Estimates from a network trained on simulations for known or invented materials (not simulated directly):

At the ML-r²SCAN level, Li2Er4Al7P2N15 in P-1 (remark: 4f levels left out) shows a predicted band gap of 2.98 eV.

At the ML-r²SCAN level, Ni5PdGe6 in I-43m shows an incompressibility of 149 GPa.

At the ML-r²SCAN level, Lu3Mg7BiPt in P4/n shows a shear modulus of elasticity of 25.4 GPa.

At the ML-r²SCAN level, Ca2ScPt7Ge3 in Pnma shows a shear modulus of elasticity of 50 GPa.

At the ML-r²SCAN+rVV10 with HSE06 band edges level, Fd-3m YPt2(110) deposited on Fd-3m zinc rhodium oxide (111) (remark: this method failed a lab check) shows a φBn of 0.81 eV.

According to ML-r²SCAN, the AgPdNbO5(001) surface in P-1 has an ionisation energy of 6.17 eV.

At the ML-r²SCAN level, melt-quenched amorphous Si–Hf–Zr–O–N (16.6 at.% Si, 13.3 at.% Hf, 7 at.% Zr, 42.3 at.% O and 20.9 at.% N) (remark: a learned potential made the glass) shows a total dielectric constant (electronic + ionic) of 14.3.

At the ML-r²SCAN with hybrid band edges level, the amorphous La0.7Si0.3O1.65/gallium antimonide interface (remark: a learned potential made the glass; this method failed a lab check) shows a ΔEc (La0.7Si0.3O1.65 minus GaSb) of 2.75 eV.